Machine-learning estimates, not calculations

1. film of tetragonal MnIr (112) on monoclinic Cu2SiSe3 (010): surrogate r2SCAN+rVV10 (remark: this method failed a lab check: work of separation) work per unit area to separate the interface into two free surfaces 2.39 J/m²
2. film of bcc Nb (111) on cubic AlP (111)B: surrogate r2SCAN+rVV10 (remark: this method failed a lab check: work of separation) work per unit area to separate the interface into two free surfaces 3.4 J/m²
3. film of orthorhombic PtGe2 (101) on cubic VN (100): surrogate r2SCAN+rVV10 work per unit area to separate the interface into two free surfaces 1.45 J/m²
4. film of Td-TaIrTe4 (001) on orthorhombic CuSbS2 (001): surrogate r2SCAN+rVV10 (remark: this method failed a lab check: work of separation) work per unit area to separate the interface into two free surfaces 0.43 J/m²
5. film of tetragonal TiAl3 (101) on monoclinic In6S7 (001): surrogate r2SCAN+rVV10 (remark: this method failed a lab check: work of separation) work per unit area to separate the interface into two free surfaces 2.07 J/m²
6. film of orthorhombic Bi2TeO6 (010) on orthorhombic SrBi2Ta2O9 (100): surrogate r2SCAN+rVV10 work per unit area to separate the interface into two free surfaces 2.52 J/m²
7. film of cubic Si (100) on cubic SnTe (110): surrogate r2SCAN+rVV10 work per unit area to separate the interface into two free surfaces 1.14 J/m²
8. film of cubic Mo3Ge (100) on cubic RuSi (100): surrogate r2SCAN+rVV10 (remark: this method failed a lab check: work of separation) work per unit area to separate the interface into two free surfaces 4.75 J/m²